magnesium metavanadate [P-1, no. 2] by ML-DFT-HSE06 => electronic permittivity 4.09
Y7Cu3Si4Pt3 [Pmmm, no. 47] by ML-DFT-r2SCAN => estimated band gap 0.00 eV
Sr2LaO3 [Pnma] by ML-DFT-r2SCAN => formation energy -2.97 eV/atom
interface between CuAl and silicon (111) by ML-r²SCAN with HSE06 band edges (remark: this method failed a lab check) => electron barrier 0.59 eV
VP2O7 [P2_1, no. 4] by ML-r²SCAN+U and HSE06 => static dielectric constant 10.3
Rb2ZnO2 [P2, no. 3] by ML-DFT-HSE06 => electronic permittivity 2.90
BiAl2Se4 [P4/nnc], Cl on Se's site by ML-r²SCAN+rVV10 with HSE06 band edges (remark: further charges may be stable) => transition level above valence band (+1/0) 2.19 eV
Mg4ZnS5 [R3m], S on Zn's site by ML-DFT-HSE06 (remark: further charges may be stable) => transition level above valence band (+1/0) 0.86 eV
Ca7Mg7Au2 [I4mm], (101) surface by ML-DFT-r2SCAN => work function 2.96 eV
Mo3Pb gate on a-HfO2 by ML-DFT-r2SCAN (remark: a learned potential made the glass; this method failed a lab check) => effective work function 4.11 eV
Ti2Tl3Se6S [Immm] by ML-r²SCAN+rVV10 => plasma frequency 2.32 eV
melt-quenched amorphous Si0.49Al0.28Ta0.13Sc0.1OxNy (N/(N+O) = 0.24) by ML-DFT-r2SCAN (remark: a learned potential made the glass) => estimated gap with tail states 3.04 eV
Fe3Si4O12 [P1, no. 1], for T = 300 K by ML-r²SCAN+U => isotopically pure lattice thermal conductivity 4.6 W/(m K)
amorphous As35Ge14Si10S41 by ML-r²SCAN+D3 (remark: a learned potential made the glass) => formation energy -0.20 eV/atom
amorphous Mo54Zr40W6 by ML-DFT-r2SCAN (remark: a learned potential made the glass) => formation energy 0.20 eV/atom
Ti2RuAuF2 [P-62m, no. 189], migration of the titanium vacancy, path: the easiest by ML-r²SCAN on a learned potential's paths => migration barrier 1.58 eV